Machine-learning estimates, not calculations

Calculations on interstitial Li beside Cd in place of one Hf atom in monoclinic HfO2 with ML-estimated HSE06 yield a binding energy of the pair in charge state -1 of 1.03 eV.
With ML-estimated HSE06, we obtain for W on the Si sublattice with the Lu_Si substitutional defect as its nearest neighbour in 4H-SiC [P63mc] a fixed-charge binding energy for Lu_Si(-1) + W_Si(0) → Lu_Si–W_Si(-1) of 0.24 eV.
With ML-predicted r2SCAN, we obtain for Te on the N site paired with a N vacancy, q = +2 in GaN (wurtzite) a long-range migration barrier of 4.18 eV.
With surrogate HSE06, we obtain for Ca on the Zr sublattice next to Hf at a site normally held by Zr in monoclinic ZrO2 [P21/c] a binding energy for E_F pinned at the conduction band's bottom of 0.02 eV.
With surrogate HSE06, we obtain for Fe on Al's site next to Ga on Al's site in sapphire (Al2O3) (remark: shallow levels aren't counted) a transition level above valence band (+1/0) of 1.15 eV.